Estimated by a model fitted to DFT

4H-SiC, first-neighbour pair formed by the Sn-on-Si substitution and In occupying one Si site by ML-estimated HSE06 -> binding energy (positive if they attract) (between neutral defects) -0.09 eV
bixbyite Y2O3, substitutional lutetium on the yttrium sublattice beside an aluminum atom occupying an yttrium site by ML-HSE06 (remark: shallow levels aren't counted) -> transition level above valence band (+1/0) 0.89 eV
α-quartz SiO2, Fe occupying one Si site next to one Al atom in place of a host Si atom by ML-HSE06 (remark: shallow levels aren't counted) -> energy of the +1/0 transition below the conduction band bottom 7.27 eV
2H-MoS2 (P63/mmc), complex of the Sn-on-Mo substitution and Nb occupying one Mo site at nearest-neighbour separation by ML-estimated HSE06 (remark: shallow levels aren't counted) -> transition level below conduction band (-2/-3) 0.33 eV
HfO2 (P21/c), interstitial Pd atom, q = 0, monoclinic by surrogate HSE06 -> migration enthalpy 2.33 eV
monoclinic ZrO2, La on Zr's site next to W on Zr's site by estimated HSE06 -> reaction energy gain for La_Zr(-1) + W_Zr(+1) → La_Zr–W_Zr(0) 0.42 eV
wurtzite ZnO, substitutional C on the O site and Mg occupying one Zn site on neighbouring sites by estimated HSE06 (remark: shallow levels aren't counted) -> transition level above valence band (0/-1) 1.94 eV
2H-AlN, Li in place of one Al atom paired with a N atom at an interstitial site by ML-predicted HSE06 -> binding energy associated with Li_Al(-1) + N_i(+1) → Li_Al–N_i(0) 2.55 eV
crystalline InGaZnO4, with Ga and Zn ordered in rows, N on O's site next to Y on Zn's site by ML-predicted HSE06 (remark: shallow levels aren't counted) -> +5/+1 thermodynamic level (from VBM) 0.61 eV
silicon, Hf_Si-P_Si complex by estimated HSE06 -> binding energy in the neutral charge state 0.38 eV
beta-Si3N4, Fe-on-Si substitution adjacent to one Ge atom in place of a host Si atom by ML-estimated HSE06 -> binding energy for E_F pinned at the conduction band's bottom -1.4 eV
Hf0.5Zr0.5O2 in hafnia's polar orthorhombic form, with Hf and Zr in alternate (001) planes, Ge at a Zr site next to Re replacing a Zr atom by ML-predicted HSE06 (remark: shallow levels aren't counted) -> ε(-2/-3) above the valence band maximum 4.77 eV
β-Ga2O3, F on O's site next to Mo on Ga's site by surrogate HSE06 -> pair binding energy at total charge +4 -1.34 eV
InP (F-43m), interstitial Y atoms [+3], zinc-blende by surrogate r2SCAN -> migration barrier 1.54 eV
C (Fd-3m), Ga migration by the interstitial mechanism, diamond-cubic, charge -1 by ML-predicted r2SCAN -> diffusion barrier 4.45 eV
BeO, F_O with a neighbouring V_O in the +1 charge state, wurtzite by ML-estimated r2SCAN -> migration barrier 4.68 eV